Estimated by a model fitted to DFT

P213 RuSi(100) on I41/amd YPO4(110) by ML-estimated r2SCAN+rVV10 → work per unit area to separate the interface into two free surfaces 0.72 J/m2
cubic SrS(100) on top of orthorhombic KO(010) by ML-estimated r2SCAN+rVV10 → work per unit area to separate the interface into two free surfaces 0.38 J/m2
tetragonal Zr$_{5}$Te$_{4}$(110) on top of hexagonal V$_{2}$AlC(0001) by ML-estimated r2SCAN+rVV10 → work per unit area to separate the interface into two free surfaces 2.52 J/m2
Cmcm ScGe2(010) on C2/m TaAs2(20-1) by ML-estimated r2SCAN+rVV10 → work per unit area to separate the interface into two free surfaces 2.28 J/m2
orthorhombic Pt$_{3}$Ge$_{2}$(101) on top of monoclinic La$_{2}$SiO$_{5}$(100) by ML-estimated r2SCAN+rVV10 (remark: this method failed a lab check: work of separation) → work per unit area to separate the interface into two free surfaces 1.06 J/m2
Cmce P(010) on I4/mmm Ca4Sb2O(001) by ML-estimated r2SCAN+rVV10 → work per unit area to separate the interface into two free surfaces 0.49 J/m2
cubic YRh$_{2}$(100) on top of orthorhombic Na$_{3}$AgO$_{2}$(001) by ML-estimated r2SCAN+rVV10 (remark: this method failed a lab check: work of separation) → work per unit area to separate the interface into two free surfaces 2.13 J/m2
TiAl(101) coating on B-terminated MgB$_{2}$(0001) (aluminium diboride type) by ML-estimated r2SCAN+rVV10 (remark: this method has passed no lab check, and failed one on pairs that react) → reversible work per unit area to separate the interface into two free surfaces 5.44 J/m2